Surrogate-model predictions (not simulated directly)

We ran ML-DFT (r2SCAN) on tetragonal YIrGa₅ (space group P4/mmm) and found that its interband contribution to ε_2 at 5 eV is 9.1.
When tetragonal K₂Rb₂TeSe (space group P4mm) is calculated with ML-r2SCAN+rVV10 shifted to the HSE06 gap, the Abbe number (ν_d) is 10.3.